{"formula": "Hf/CdZnTe2(110)", "xc": "ML-r2SCAN meta-GGA", "interface energy [J/m²]": 0.32}
{"formula": "Ta3Sn on Si(110)", "xc": "ML-r2SCAN meta-GGA", "interface energy [J/m²]": 0.46}
{"formula": "NbGe2 on BAs(110)", "xc": "ML-r2SCAN meta-GGA", "interface energy [J/m²]": 1.46}
{"formula": "Ni3Si/GaN(0001)", "xc": "ML-r2SCAN meta-GGA", "interface energy [J/m²]": 1.85}
{"formula": "Ti2In5/AlGaN2(10-10)", "xc": "ML-r2SCAN meta-GGA", "interface energy [J/m²]": 0.88}
{"formula": "HfC/AlP(001)", "xc": "ML-r2SCAN meta-GGA", "interface energy [J/m²]": 1.06}
{"formula": "MoN/Si(001), with Au segregated at the interface", "xc": "ML-r2SCAN meta-GGA", "interface energy [J/m²]": -2.46}
{"formula": "LaTe/Ga2AsP(001)", "xc": "ML-r2SCAN meta-GGA", "interface energy [J/m²]": 0.21}
{"formula": "Bi/GaN(000-1)", "xc": "ML-r2SCAN meta-GGA", "interface energy [J/m²]": 1.47}
{"formula": "La on InAlAs2(001)", "xc": "ML-r2SCAN meta-GGA", "interface energy [J/m²]": -3.43}
{"formula": "MoNi3/Si(001), with F segregated at the interface", "xc": "ML-r2SCAN meta-GGA", "interface energy [J/m²]": -0.83}
{"formula": "PdSn3 on F-terminated diamond(110)", "xc": "ML-r2SCAN meta-GGA", "interface energy [J/m²]": -4.13}
{"formula": "Ni4B3/6H-SiC(000-1)", "xc": "ML-r2SCAN meta-GGA", "interface energy [J/m²]": 1.68}
{"formula": "PtBi/3C-SiC(001)", "xc": "ML-r2SCAN meta-GGA", "interface energy [J/m²]": 0.82}
{"formula": "Rh2Si/AlGaAs2(001)", "xc": "ML-r2SCAN meta-GGA", "interface energy [J/m²]": 1.01}
{"formula": "Ni3Sn4/H-terminated diamond(111)", "xc": "ML-r2SCAN meta-GGA", "interface energy [J/m²]": -0.18}